Estimates, from a fitted model

# ML-estimated band gap energy [electronvolts]; ML-estimated thermal conductivity [W/(m K)]; ML-estimated hardness H [GPa]
Nd4HfGe3S8O14, 3.79 2.01 5.0
In4Zn3S10, 2.77 2.61 2.49
Mn2AuSbO6, 1.61 2.76 7.9
CsCaSiHO4, 6.33 1.26 3.89
NdCd3Te3Cl3, 1.87 0.58 1.30
GeH9C6Br3N5, 3.16 1.90 1.26
RbBa4EuSb4S12, 1.39 0.63 1.41
Cs0.2K1.8CoCl4, 3.68 1.10 0.76
Rb2Zn3Sn2S8, 2.81 1.11 2.01
Cu1.93Zn0.98Si0.9682As0.0618Se4, 2.14 1.85 3.12
BiBr0.28Cl0.72, 0.51 0.68 0.60
SbGaCu1.9Ag0.1Se4, 1.24 1.54 2.23
Cs2SnI5.49Cl0.51, 1.28 0.373 0.64
Ir0.91O0.1S1.9, 0.92 12.9 8.8
Na0.5Sr0.175GePb1.575S4, 2.09 0.57 1.44
Cd0.84Zn0.16Te, 1.61 2.33 0.78
CCd3(OCl3)2, 4.56 0.72 0.77
Cd2Os1.8Re0.2O7, 0.32 3.60 8.2
cubic KRb2BiCl6 [Fm-3m, #225], 3.25 0.52 0.57
TmCu2.8Ag0.2Te3, 0.36 0.96 2.03
Br0.5Cl3.5Cs2Cu, 2.00 0.64 0.96
DyZn3As3, 0.57 2.59 3.75
Rb3DySe3O12, 4.78 1.18 1.81
Na0.05In0.95Eu3P3 [Cmce], 0.61 1.54 3.68
Rb2SnI0.63Br5.37, 2.22 0.466 0.68
La0.94Y0.06MnPO, 0.99 3.99 4.31
monoclinic Zr0.75NiP0.25Se3 [C2/m, #12], 0.75 2.10 3.25
In6WSe12, 1.55 1.00 1.78
triclinic ZnGa2Te0.97O0.03Se3 [P1, #1], 2.20 2.09 2.89
V2SI2O11, 2.35 1.64 3.54
Nd2Mn2.91Ba0.09Sb4S12, 1.21 0.86 1.69
Sn0.57Ge0.43Se, 0.96 0.85 0.94